Calculated results with some random noise added

Al2O3, Zn_Al bound to a nearest-neighbour Al vacancy [-4], θ-phase by approximate HSE06 (remark: The guest and the vacancy have formal charges of one sign, so they may repel, and be kept together only by the definition) → rate-limiting migration barrier (along [0 1 0]) 2.37 eV